Machine-learning estimates.

| formula | space group | functional | DOS at the Fermi level [per eV per atom] |
|---|---|---|---|
| Lu7Ta2Te2 | Imm2 | ML-r2SCAN | 0.599 |
| Mn8Cr8Co3Ni21 | C2/m | ML-r2SCAN | 0.707 |
| Cs3Mn2Br8 | R-3m | ML-r²SCAN+U+rVV10 | 0.614 |
| LaPt2Zn3 | C2/m | ML-r2SCAN | 0.397 |
| Th12Ti3Co5TeSe6 | P3m1 | ML-r2SCAN | 0.596 |
| ZrPdAl | P-62c | ML-r2SCAN | 0.492 |
| Zr3Ga2TaAg3 | P-62m | ML-r2SCAN | 0.595 |
| Cu6NiGeS8 | F-43m | ML-r2SCAN | 0.709 |
| In2NiIr9 | P4/mmm | ML-r2SCAN | 0.92 |
| Cr6Co3Rh11 | Im-3m | ML-r2SCAN | 0.91 |
| Mo4SnC2Sb | P-6m2 | ML-r2SCAN | 0.566 |
| NaCuCrTeSe2 | P2_1/m | ML-r²SCAN+rVV10 | 0.259 |
| Zr2Al3GaPd3 | R-3m | ML-r2SCAN | 0.465 |
| GdNi2Ga | P6_3/mmc | ML-r2SCAN | 0.608 |
| LaZnGe | I41md | ML-r2SCAN | 0.579 |
| Ca2Pd3Ga4Al | P-4m2 | ML-r2SCAN | 0.467 |